Surrogate-model predictions

According to ML-predicted r2SCAN+rVV10, I-4 ZnGa2Se4(001) on I-42m Cu2ZnGeSe4(001) has a work of interfacial separation of 0.93 J/m².